Properties predicted by machine learning for possibly hypothetical materials (not calculations):

BiFSe3Zn2 (C2/m) by ML-r²SCAN+rVV10 => predicted minimum direct band gap 1.69 eV
In3Sn3Bi2Rh6 (R3m) by ML-DFT-r2SCAN => average interband dielectric loss factor ε″ over the 800–2500 nm band 34.8
Pm-3m NiAl(110)/P6_3/mmc MoTe2(0001) stack by ML-r²SCAN+rVV10 => dipole potential step across the interface 0.56 eV
Ca2N3Nb (C2/c) by ML-DD-r²SCANH with spin-orbit coupling => bandgap difference (lowest direct − fundamental, DD-r2SCANH) 0.137 eV